Ca2Pt3Si5 (Ibam), neutral Pt vacancy, Pt-rich
functional: ML-DFT-r2SCAN
E_f: 2.66 eV

Li2Be2MnAl2O7 (P3m1), neutral O vacancy, O-rich
functional: ML-r²SCAN+U
E_f: 6.47 eV

Ca2ScZn4Si4 (Immm, orthorhombic), neutral vacant Zn site, at the Zn-rich extreme
functional: ML-DFT-r2SCAN
E_f: 0.68 eV

Ni2PbSi (Pbcm, orthorhombic), neutral vacant Ni site, at the Ni-rich extreme
functional: ML-DFT-r2SCAN
E_f: 0.98 eV

CrFeNi2N3 (P-4, tetragonal), neutral vacant Cr site, at the Cr-rich extreme
functional: ML-DFT-r2SCAN
E_f: 3.19 eV

Ni9Pd3Se16 (I4/m, tetragonal), neutral vacant Pd site, at the Pd-rich extreme
functional: ML-DFT-r2SCAN
E_f: 1.38 eV

MgZnS2 (F-43m, cubic), neutral vacant S site, at the S-rich extreme
functional: ML-DFT-r2SCAN
E_f: 4.24 eV

Ca3LaNb6Au2O9 (Cmmm, orthorhombic), neutral vacant La site, at the La-rich extreme
functional: ML-DFT-r2SCAN
E_f: 5.20 eV